| Crystal | Space group | System | Theory | Remark | Result |
|---|---|---|---|---|---|
| SrHf4S8 | R-3m | (01-18) surface | ML-r2SCAN meta-GGA | - | γ_surf 0.49 J/m² |
| Ru(112̄0)/single-layer antimonene | - | - | ML-r2SCAN+rVV10 with HSE06 band edges | this method failed a lab check | n-type Schottky barrier 1.01 eV |
| R-3m CuAlO2(01-12) on Cm AlGa3N4(010) [wurtzite (11-20)] | - | - | ML-r2SCAN+rVV10 with HSE06 band edges | - | valence-band edge of the film above that of the substrate 0.68 eV |
| amorphous Ge49Te43Se8 | - | - | ML-HSE06 hybrid DFT | a learned potential made the glass | estimated band gap (tail states excluded) 1.29 eV |
| a-SiO₂–YTi interface | - | - | ML-r2SCAN meta-GGA | a learned potential made the glass; this method failed a lab check | effective work function (EWF) 3.15 eV |
| rhombohedral SrPbS₂ | R3̄m | - | ML-r2SCAN meta-GGA | - | bulk elastic modulus 55 GPa |
| monoclinic Sr₇Ca₆Co₉Pd₄Pt₆(312̄) slab | Cm | - | ML-r2SCAN meta-GGA | - | E_vac − EF 2.87 eV |
| LaTaVGe2 | P-4m2 | (112) surface | ML-RPBE | - | RPBE adsorption energy of C 1.39 eV |
| AgInTa2O6 | C2/m | (401) surface | ML-r2SCAN meta-GGA | - | IP 5.81 eV |
| monoclinic Rb₂LaCeTe₄ | P2/m | - | ML-r2SCAN+rVV10 | - | effective mass of holes 10.8 m₀ |
| monoclinic Na₂MgSi | Cm | at 300 kelvin | ML-r2SCAN meta-GGA | - | isotopically pure lattice thermal conductivity 1.40 W m⁻¹ K⁻¹ |
| monoclinic CdZrGe₂O₇ | P2₁/c | at 300 kelvin | ML-r2SCAN meta-GGA | - | isotopically pure lattice thermal conductivity 2.12 W m⁻¹ K⁻¹ |
| triclinic C₁₇H₁₆OS | P1̄ | - | ML-r2SCAN meta-GGA | - | static k value 3.87 |
| rhombohedral Mn₂CoF₇(0001) slab | R3̄c | from the bulk band edges | ML-r2SCAN meta-GGA | - | IP 7.26 eV |
| ErS/InGaAs₂(001) Schottky contact | - | - | ML-r2SCAN with HSE06 band edges | this method failed a lab check; 4f levels left out | n-type Schottky barrier -0.11 eV |
| YB₄(100) on a hexagonal Si₃N₄(0001) substrate | - | - | ML-r2SCAN+rVV10 with HSE06 band edges | this method failed a lab check | n-type Schottky barrier 3.84 eV |
| a-HfO₂–Bi₃Ru interface, interfacial oxygen 7 nm⁻² | - | - | ML-r2SCAN meta-GGA | a learned potential made the glass; this method failed a lab check | effective work function (EWF) 4.96 eV |
| two-layer HfTeS slab | - | - | ML-r2SCAN+rVV10 | this method failed a lab check | ideal work of separation 0.278 J/m² |
| monoclinic Li₄Ta₃V₃Sb₂O₁₆ | Cm | - | ML-HSE06 hybrid DFT | - | estimated band gap 1.90 eV |
| rhombohedral KFe(CO)₃(CN)₃ | R3̄ | - | ML-r2SCAN+rVV10 | - | estimated band gap 4.42 eV |
| TmBi2O4Cl | P4/mmm | (102) surface, from the bulk band edges | ML-HSE06 hybrid DFT | 4f levels left out | IP 6.43 eV |
| melt-quenched amorphous 30.4B₂O₃-42MgO-14.5Al₂O₃-13SiO₂ (mol%) | - | - | ML-r2SCAN+rVV10 | a learned potential made the glass | mass per unit volume 2.53 g/cm³ |
| a-Fe₈₀Si₂₀ | - | - | ML-r2SCAN meta-GGA | a learned potential made the glass | mass per unit volume 7.04 g/cm³ |
| AuGaSe2 | I-42m | Se vacancy | ML-r2SCAN with HSE06 band edges | further charges may be stable | (+1/0) donor level above the valence band 0.17 eV |
| GeSiO4 | P3121 | B on Si's site | ML-HSE06 hybrid DFT | further charges may be stable | (0/−1) acceptor level above the valence band 1.89 eV |
| orthorhombic K₂MgCl₄ | Imma | - | ML-r2SCAN meta-GGA | - | direction-averaged phonon thermal conductivity of the isotopically pure crystal at 300 K from the Boltzmann transport equation with r2SCAN 0.87 W m⁻¹ K⁻¹ |
| NiSi2 on β-Ga2O3(001) | - | - | ML-r2SCAN meta-GGA | - | energy per unit interface area 0.82 J/m² |
| amorphous Al52Ag28Mg20 oxide | - | - | ML-r2SCAN+rVV10 | a learned potential made the glass | tensile modulus 110 GPa |
| trigonal V₂Cr₂C₃ | P321 | - | ML-r2SCAN meta-GGA | - | intraband plasma frequency 1.97 eV |
| Li2ZrAg2O4 | I-42m | - | ML-HSE06 hybrid DFT | - | high-frequency relative permittivity 3.89 |
| monoclinic Zr₄SiSnGe₂ | P2₁/m | - | ML-r2SCAN meta-GGA | without LO-TO splitting | ω_max(Γ) 346 cm⁻¹ |
| trigonal nickel triphosphide (NiP₃) | P3̄m1 | - | ML-r2SCAN meta-GGA | - | estimated band gap 0.00 eV |